At the ML-DFT-HSE06 level, tetragonal BaYAuTe3 (#91) shows a predicted band gap of 1.40 eV.
At the ML-DFT-HSE06 level, orthorhombic Ag2AsF5 (#71) shows an electronic permittivity of 2.70.
At the ML-r2SCAN+rVV10 level, monoclinic Ni3GeS5 (#14) shows a formation energy of -0.42 eV/atom.
At the ML-DFT-r2SCAN level, a-Si-La-Al-O (cation ratio Si:La:Al = 50:43:7) (remark: a learned potential made the glass) shows a static dielectric constant of 12.7.